Approximate values from a learned model for known or invented materials:

When CaIr2Ge2 (I4/mmm) is calculated with ML-PBEsol + SOC, the electrical resistivity at 300 K is 16.7 micro-ohm cm.

We ran ML-DFT-r2SCAN on orthorhombic Zr3B4 (Immm, orthorhombic) and found that its electrical resistivity at 300 K is 16.1 micro-ohm cm.

We ran ML-DFT-PBEsol on hexagonal ordered Hf2.5Zr2.5Sb3 (P6_222, hexagonal) and found that its electrical resistivity at 300 K is 78 micro-ohm cm.

We ran ML-PBEsol + SOC on YPdSe (P213) and found that its electrical resistivity at 300 K is 120 micro-ohm cm.

When Tb3Mg4Co (I41/a) is calculated with ML-DFT-r2SCAN, the electrical resistivity at 300 K is 71 micro-ohm cm.

We ran ML-DFT-r2SCAN on monoclinic VFe3Si2 (Cc, monoclinic) and found that its electrical resistivity at 300 K is 117 micro-ohm cm.

When orthorhombic CsAlSi (Pmm2, orthorhombic) is calculated with ML-DFT-r2SCAN, the electrical resistivity at 300 K is 90 micro-ohm cm.

When cubic La4Mg6IrSn6 (Im-3m, cubic) is calculated with ML-DFT-r2SCAN, the electrical resistivity at 300 K is 55 micro-ohm cm.

When hexagonal Zn2RuGe (P6_3/mmc, hexagonal) is calculated with ML-DFT-PBEsol, the electrical resistivity at 300 K is 28.1 micro-ohm cm.

When La3Rh9B2As (P-3m1) is calculated with ML-DFT-r2SCAN, the electrical resistivity at 300 K is 45.7 micro-ohm cm.

We ran ML-PBEsol + SOC on tetragonal ZrGeTe (P4/nmm, tetragonal) and found that its electrical resistivity at 300 K is 20.8 micro-ohm cm.

When Hf2Sc3Si (P63/mmc) is calculated with ML-PBEsol + SOC, the electrical resistivity at 300 K is 117 micro-ohm cm.

We ran ML-DFT-PBEsol on tetragonal ScMg2CBi (P4/mmm, tetragonal) and found that its electrical resistivity at 300 K is 32.4 micro-ohm cm.

When monoclinic La4Ir4Ge3 (C2/c, monoclinic) is calculated with ML-DFT-r2SCAN, the electrical resistivity at 300 K is 191 micro-ohm cm.

When monoclinic BaLaMg3Sc2In7 (C2, monoclinic) is calculated with ML-DFT-r2SCAN, the electrical resistivity at 300 K is 37.0 micro-ohm cm.

We ran ML-PBEsol + SOC on orthorhombic Ti4Zn7Ga3Si3 (Cmc2_1, orthorhombic) and found that its electrical resistivity at 300 K is 37.6 micro-ohm cm.

When Re4OsN (C2/m) is calculated with ML-DFT-PBEsol, the electrical resistivity at 300 K is 16.6 micro-ohm cm.

We ran ML-DFT-r2SCAN on monoclinic Y2Ir2Cu (C2/c, monoclinic) and found that its electrical resistivity at 300 K is 53 micro-ohm cm.

We ran ML-DFT-r2SCAN on TaRuS4 (Amm2) and found that its electrical resistivity at 300 K is 152 micro-ohm cm.

We ran ML-DFT-PBEsol on rhombohedral Nb5Tl2Te2 (R-3m, rhombohedral) and found that its electrical resistivity at 300 K is 99 micro-ohm cm.

We ran ML-DFT-r2SCAN on Mn2Al7Pd2Au4 (Cmc21) and found that its electrical resistivity at 300 K is 23.7 micro-ohm cm.

We ran ML-DFT-r2SCAN on tetragonal ordered Mg1.5Hg0.5Pt (P4/mmm, tetragonal) and found that its electrical resistivity at 300 K is 6.0 micro-ohm cm.

When hexagonal NbCr2B2N (P-62m, hexagonal) is calculated with ML-DFT-r2SCAN, the electrical resistivity at 300 K is 52 micro-ohm cm.

When tetragonal Rh5Ir2Zn (I4/mmm, tetragonal) is calculated with ML-DFT-r2SCAN, the electrical resistivity at 300 K is 20.3 micro-ohm cm.

When tetragonal PuPtSb2 (P4/nmm, tetragonal) is calculated with ML-DFT-PBEsol, the electrical resistivity at 300 K is 106 micro-ohm cm.

We ran ML-DFT-r2SCAN on orthorhombic YSb2 (Cmce, orthorhombic) and found that its electrical resistivity at 300 K is 33.5 micro-ohm cm.

When TaV2 (I4/mmm) is calculated with ML-DFT-PBEsol, the electrical resistivity at 300 K is 35.0 micro-ohm cm.

We ran ML-PBEsol + SOC on hexagonal ZrPtAl (P-62c, hexagonal) and found that its electrical resistivity at 300 K is 199 micro-ohm cm.

We ran ML-DFT-r2SCAN on monoclinic RhPt2Bi4 (C2/m, monoclinic) and found that its electrical resistivity at 300 K is 24.5 micro-ohm cm.

We ran ML-DFT-PBEsol on tetragonal FePd3 (I4/mmm, tetragonal) and found that its electrical resistivity at 300 K is 5.4 micro-ohm cm.

We ran ML-DFT-r2SCAN on Pt5Sn2 (P4/mmm) and found that its electrical resistivity at 300 K is 25.8 micro-ohm cm.

We ran ML-DFT-PBEsol on orthorhombic HfBe2B10 (Cmce, orthorhombic) and found that its electrical resistivity at 300 K is 20.0 micro-ohm cm.